Estimates, from a fitted model

For each compound: ML-estimated electron affinity [electronvolts]; ML-estimated band-gap energy [eV]; ML-estimated bulk modulus [GPa]
Cs2LiRhC6N6: 1.7, 6.35, 23
CsPd: 1.5, 1.75, 19
SnAs4C10H28Cl4: 2.5, 4.17, 10
GeO: 3.7, 1.97, 40
Ba0.5Cu0.5O: 1.5, 1.38, 90
Zr0.55Re0.45Br2.87: 4.5, 1.79, 11
AgPSe2: 4.2, 1.89, 38
Cl18EuFe3Hf3I3: 4.5, 2.60, 15
Ag4HgI4Cl2: 3.8, 2.27, 19
H8Hg2Rb2Si: 1.5, 3.66, 15
CsCu: 1.7, 2.35, 8
Cu0.06Zn0.94O: 4.7, 3.07, 140
Br8Rb6Zn: 1.1, 5.57, 14
Cl11K3Pb4: 2.5, 3.99, 20
Ga2Mg3P4: 3.5, 1.85, 64
Zn2.3Cd0.7P2: 3.7, 1.14, 70
Zn0.7Sn1.3N2: 4.5, 1.39, 140
cubic N2F8Ir0.44Pt0.56Cl6 [Fm-3m, No. 225]: 5.7, 2.16, 10
CdCsLaS3: 1.5, 3.34, 26